Machine-learning estimates, not calculations

[ML-r²SCAN] 4H-silicon carbide, V_Si-mediated S_Si diffusion, net charge 0: migration barrier = 5.21 eV
[ML-predicted HSE06] HfO2 (hafnia) [#29], substitutional As impurity at the Hf site paired with a substitutional Zr impurity at the Hf site (remark: shallow levels aren't counted): transition level below conduction band (-1/-3) = 1.24 eV